Estimates for ideal, clean interfaces

ML-predicted r2SCAN+rVV10 run on SrPd5(11-21) (P6/mmm) covered by Nb2GaC(0001) (P6_3/mmc) finished: interface separation energy = 4.51 J/m²